Learned estimates of DFT results for real and hypothetical materials.

1. SrTi4O8 [No. 2]: ML-hybrid DFT (HSE06) predicted band gap 1.7 eV
2. wurtzite-stannite Cu2MgSiSe4, F substitutional on Se: ML-hybrid DFT (HSE06) (remark: further charges may be stable) charge-state transition level (-1/0) referenced to the VBM 1.3 eV
3. Ba3Cd electrode on HfO2: ML-DFT (r2SCAN) (remark: a learned potential made the glass; this method failed a lab check) metal gate effective work function 3.2 eV
4. SrPd5P2 [No. 71], neutral Sr vacancy, in the strontium-rich limit: ML-DFT (r2SCAN) defect formation enthalpy ΔH_f 3.7 eV
5. tetragonal InGaSb2 (112) [zincblende (110)] on top of monoclinic Bi2Ti4O11 (100): ML-r²SCAN+rVV10 (remark: this method failed a lab check) work of separation per unit area 0.3 J/m^2
6. CaNiPd3 [No. 62]: ML-DFT (r2SCAN) predicted band gap 0.0 eV
7. a-Al0.72La0.2B0.08O0.719N0.521: ML-r²SCAN+rVV10 (remark: a learned potential made the glass) density 3.9 g/cc
8. MgFe4TeSe4 [C2]: ML-r²SCAN+rVV10 rigidity modulus 17 GPa
9. orthorhombic K2SO4 (010) on top of cubic BN (110): ML-r²SCAN+rVV10 (remark: this method failed a lab check) work of separation per unit area 0.7 J/m^2
10. LiCoAs2O7 [No. 1]: ML-r²SCAN+U and HSE06 static relative permittivity 10
11. a-Ga54Sn27Te19 (at.%): ML-r²SCAN+D3 (remark: a learned potential made the glass) ΔE_form -0.2 eV/atom
12. (10-11) Sc6IrSb2 surface [No. 189]: ML-DFT (r2SCAN) E_surf 1.2 J/m^2
13. NaMg2Pb3 [No. 191]: ML-DFT (r2SCAN) predicted band gap 0.0 eV
14. ScGa2 on β-Ga2O3(100): ML-DFT (r2SCAN) γ_int -1.5 J/m^2
15. Co3Be2P2 [No. 166]: ML-DFT (r2SCAN) predicted band gap 0.0 eV
16. In8Ga3I10Cl [No. 164]: ML-HSE06 with spin-orbit coupling where it matters, averaged at 300 K ⟨m_h*⟩ (HSE06) 0.3 m_0
17. HfCo2Pt9 [No. 123]: ML-DFT (r2SCAN) predicted band gap 0.0 eV
18. (001) Nd4V6Si3O27 surface [No. 8], from the bulk band edges: ML-DFT (r2SCAN) (remark: 4f levels left out) ionization energy 7.9 eV
19. P-4m2 InGaAs2(100) [zincblende (110)] on P43212 ZnP2(001): ML-r²SCAN+rVV10 with HSE06 band edges VBO (InGaAs2 − ZnP2) 0.6 eV
20. CsNa2Te3Pd6 [Cmmm]: ML-r²SCAN+rVV10 rigidity modulus 17 GPa
21. La0.5Y0.5InO3/Sr0.5Pb0.5HfO3 heterojunction on Ba0.5Sr0.5HfO3(001): an ML model of a dielectric-dependent hybrid+SOC (remark: this method failed a lab check) VBO (La0.5Y0.5InO3 − Sr0.5Pb0.5HfO3) -0.6 eV
22. monolayer PdSe2 on Nb(100): ML-r²SCAN+rVV10 with HSE06 band edges (remark: this method failed a lab check) n-type Schottky barrier height 1.3 eV
23. LuTaO4 [No. 13], H at an interstitial site: an ML model of the study of a defect (r²SCAN, against HSE06's band edges, with one trapped carrier's self-interaction removed) (remark: further charges may be stable) energy of formation of the defect with the Fermi energy at the gap centre, in the growth limit that favours it 1.0 eV
24. BaZn2S2 [No. 141], Ba interstitial, at the chemical potential limit most favorable to the defect: ML-r²SCAN with HSE06 band edges (remark: further charges may be stable) defect formation energy E^f for a mid-gap Fermi level 2.2 eV